Output of a DFT surrogate for known or invented materials (not calculations)

Formula  Symmetry  Theory  Result
SrHPO4  P1  ML-r²SCAN  θD 456 K
Cu4Al5  Cmmm  ML-r²SCAN  unscreened Drude plasma frequency ħω_p 6.78 eV
Zn₉Co₂Sb₆Pd₃  #194  ML-r²SCAN  ratio of bulk to shear moduli (K/G) 2.75
BaNdGe₂S₆  #2  ML-r²SCAN  density of states effective mass for electrons 1.37 m_0
nickel manganese bromide NiMnBr₄  #140  ML-r2SCAN+U+rVV10 shifted to the HSE06 gap  refractive index along the c axis at 589 nm 2.10
ScTaCu₈PdRu  #14  ML-r²SCAN  elastic constant C66 72.1 GPa
intermetallic Yb₅Au₃  #140  ML-r²SCAN  universal anisotropy factor AU 0.59
titanium gallium phosphide TiGaP  #62  ML-r²SCAN  elastic constant C11 212 GPa
intermetallic La₂ScAu₃Pb₄  #115  ML-r²SCAN  spin-orbit-corrected cohesive energy E_coh 3.70 eV/atom
LaScCo2Ge2C  Cm  ML-r²SCAN  longitudinal speed of sound 5.27 km s⁻¹
manganese(II) metaphosphate (MnP₂O₆)  #60  ML-r2SCAN+U  vibrational Helmholtz energy A_vib at 298 K 73 meV atom⁻¹
BaGe2O4  P-1  ML-r2SCANh  ρ_calc 4.84 g/cc
Mg4Rh7As6  Im-3m  ML-r²SCAN  ρ_calc 7.92 g/cc
film of La₂O₂Se(0001) [P3̄m1] on SnSe₂(0001) [P3̄m1]  -  ML-r2SCAN+rVV10 with HSE06 band edges  Ec(La₂O₂Se) - Ec(SnSe₂) 2.94 eV
ZrNbW2  P4/mmm  ML-r²SCAN  longitudinal speed of sound 4.52 km s⁻¹
Ir4PdH4  P-1  ML-r²SCAN  ε2^inter(3 eV) 12.5